Rough figures, taken from calculations and perturbed at random.

Note on vacancy-assisted diffusion of substitutional Zn on Nb sites in Nb (Im-3m, bcc): maximum saddle-point energy of jumps in which the solute moves with approximate r²SCAN is about 0.7 eV.
If approximate HSE06 is used for a pair made of Re incorporated on the Mo sublattice and a S monovacancy in 2H-MoS2, the resulting charge-state transition level (+1/0) referenced to the VBM is about -0.37 eV.
Checked the approximate HSE06 relative energy (substituting for P in atomic layer 3 of In0.5Ga0.5P, vs. main interface site) for Se_P at the In0.5Al0.5P/In0.5Ga0.5P(001) interface (1.55×10¹⁴ per cm²) and got about -0.06 eV.
In this work, the CBO (SiS2 − Sb2Se3) for SiS2(010) (Ibam) grown on Sb2Se3(100) (Pnma) at the approximate r2SCAN+rVV10 with HSE06 band edges level is 1.03 eV.
